Surrogate-model predictions

La2O2Se(01-11) [P-3m1] on top of AlAs(100) [F-43m] / surrogate r²SCAN+rVV10 / W_sep: 1.2 J/m²
BaPd(010) [Cmcm] on top of PtSe2(0001) [P-3m1] / surrogate r²SCAN+rVV10 / W_sep: 1.04 J/m²
LaSF(101) [P4/nmm] on top of Te(10-10) [P3121] / surrogate r²SCAN+rVV10 / W_sep: 0.32 J/m²
YB6(110) [Pm-3m] on top of VH2(110) [Fm-3m] / surrogate r²SCAN+rVV10 / W_sep: 3.25 J/m²
TaO2(110) [P42/mnm] on top of Bi2Se3(0001) [R-3m] / surrogate r²SCAN+rVV10 (remark: this method failed a lab check: work of separation) / W_sep: 0.62 J/m²
Ti-terminated TiB2(0001)/Li(110) interface / surrogate r²SCAN+rVV10 (remark: this method has passed no lab check, and failed one on pairs that react) / W_sep: 2.23 J/m²
BaCu2O2(100) [I41/amd] on top of La2O3(0001) [P-3m1] / surrogate r²SCAN+rVV10 / W_sep: 0.84 J/m²
Li(100) [Im-3m] on top of FeAl6(100) [Cmcm] / surrogate r²SCAN+rVV10 / W_sep: 1.82 J/m²
Cu2O(111) [Pn-3m] on top of Xe(100) [Fm-3m] / surrogate r²SCAN+rVV10 / W_sep: 0.24 J/m²
Mo(111) [Im-3m] on top of YGe(010) [Cmcm] / surrogate r²SCAN+rVV10 / W_sep: 3.14 J/m²
LiNbO3(11−20)/Ti(0001) interface / surrogate r²SCAN+rVV10 (remark: this method failed a lab check: a work of adhesion's change between two substrates) / W_sep: 3.55 J/m²
P-31m Ta2N(10-10) on Cmcm Fe3Al2Si4(010) / surrogate r²SCAN+rVV10 / W_sep: 3.42 J/m²